compound & method & remark & formation energy E$_f$ [eV/atom] \\
\hline
amorphous C$_{27}$Si$_{56}$H$_{17}$ (mass density 2.146 g cm⁻³) & ML-r2SCAN+rVV10 & a learned potential made the glass & 0.2 \\
amorphous Hf50Al21Mo15In14 oxide & ML-r2SCAN+rVV10 & a learned potential made the glass & -3.1 \\
amorphous W$_{44}$Fe$_{33}$B$_{23}$ & ML-r2SCAN & a learned potential made the glass & 0.2 \\
amorphous Hf$_{0.43}$Al$_{0.43}$Si$_{0.14}$O$_{1.046}$N$_{0.492}$ & ML-r2SCAN+rVV10 & a learned potential made the glass & -2.7 \\
amorphous 45ZnO-32TiO$_2$-23SrO (mol%) & ML-r2SCAN+rVV10 & a learned potential made the glass & -2.7 \\
amorphous Ge$_{75}$N$_{25}$ (mass density 2.659 g cm⁻³) & ML-r2SCAN+rVV10 & a learned potential made the glass & 0.1 \\
amorphous 88Al$_2$O$_3$-12Y$_2$O$_3$ (mol%) & ML-r2SCAN+rVV10 & a learned potential made the glass & -3.3 \\
amorphous Fe86B8C6 & ML-r2SCAN & a learned potential made the glass & 0.1 \\
amorphous 97.4SiO$_2$-2.6Y$_2$O$_3$ (mol%) & ML-r2SCAN+rVV10 & a learned potential made the glass & -3.0 \\
amorphous Si$_{0.72}$Y$_{0.22}$Al$_{0.06}$O$_{0.383}$N$_{0.985}$ & ML-r2SCAN+rVV10 & a learned potential made the glass & -1.8 \\
amorphous Ti36Hf30Pb25Nb9 oxide & ML-r2SCAN+rVV10 & a learned potential made the glass & -3.1 \\
amorphous Fe$_{32}$B$_{50}$Co$_8$Ta$_{10}$ & ML-r2SCAN & a learned potential made the glass & -0.1 \\